BiI2F (space group C2/m)
functional: ML-r²SCAN+rVV10
mean electron effective mass: 0.49 electron masses